Values estimated by a neural network for real and hypothetical materials

| compound | symmetry | functional | reflectivity (650 nm) [%] |
|---|---|---|---|
| Os2 Ru6 Si4 Th1 Zn1 | No. 41 | ML-r²SCAN | 51 |
| Ir1 Pd3 | No. 59 | ML-r²SCAN | 76 |
| Ge1 Rh2 Ti1 | No. 225 | ML-r²SCAN | 44 |
| Ag1 Ir6 Nb3 Sc5 Ta3 | No. 85 | ML-r²SCAN | 55 |
| Be1 Cu2 Rh1 Ti1 | No. 129 | ML-r²SCAN | 56 |
| SrGa2Au4 | Immm | ML-r²SCAN | 66 |
| Au2 N1 Pd1 Sr8 | No. 65 | ML-r²SCAN | 56 |
| YNiIrSi2 | C2/m | ML-r²SCAN | 51 |
| In4Te3AsRu24 | P4/mmm | ML-r²SCAN | 64 |
| P1 Pd1 Y1 | No. 166 | ML-r²SCAN | 47 |
| Ga2 Sm1 | No. 74 | ML-r²SCAN | 49 |
| Ga1 Pd3 Pt1 | No. 63 | ML-r²SCAN | 65 |
| Sm1 Tl3 | No. 221 | ML-r²SCAN | 74 |
| TbMgAu2Si2 | P-3m1 | ML-r²SCAN | 47 |
| Hf2Rh5Au | Pbam | ML-r²SCAN | 50 |
| Bi2 Ca1 O5 | No. 63 | ML-r²SCAN | 16 |
| Au1 Te1 Zn1 | No. 71 | ML-r²SCAN | 40 |
| Ba1 Ir1 Ti2 Zn1 | No. 123 | ML-r²SCAN | 49 |
| Au1 Cu1 La2 | No. 38 | ML-r²SCAN | 65 |
| Ba2 Bi4 Hg1 Rh3 | No. 89 | ML-r2SCAN+rVV10 | 49 |
| Lu2 Ni2 V1 | No. 71 | ML-r²SCAN | 60 |
| Al1 Ca1 Cd3 La2 Pd4 | No. 123 | ML-r²SCAN | 62 |
| C1 Sn1 Ti1 Zr1 | No. 187 | ML-r²SCAN | 47 |
| Al3 Ga1 Rh2 Sc2 | No. 8 | ML-r²SCAN | 56 |